Machine-learning estimates, not calculations

Within ML-r2SCAN+rVV10, tetragonal Hf5Te4(100)/rhombohedral TlErS2(0001) (remark: this method failed a lab check: work of separation) is found to have a work of separation of 0.48 J/m2. tetragonal dimolybdenum nitride (101)/tetragonal Ti4O5(101) was studied in ML-r2SCAN+rVV10, where its work of separation equals 4.17 J/m2. Within ML-r2SCAN+rVV10, polar orthorhombic zirconia(100)/orthorhombic Cd2GeAs4(001) is found to have a work of separation of 0.63 J/m2. Within ML-r2SCAN+rVV10, rhombohedral bismuth telluride (0001)/orthorhombic Rb2Se3(110) is found to have a work of separation of 0.23 J/m2. Within ML-r2SCAN+rVV10, Pnma SrNbO3(101) on Pm-3m ThTe(100) is found to have a work of separation of 3.25 J/m2. Within ML-r2SCAN+rVV10, Cmcm NiB(010) on Fm-3m CdF2(110) (remark: this method failed a lab check: work of separation) is found to have a work of separation of 0.9 J/m2. tetragonal titanium trialuminide (112)/orthorhombic Ir2Si(010) was studied in ML-r2SCAN+rVV10, where its work of separation equals 4.45 J/m2. Fm-3m HoS(100) on I4/mmm Y2BiO2(101) was studied in ML-r2SCAN+rVV10, where its work of separation equals 1.12 J/m2.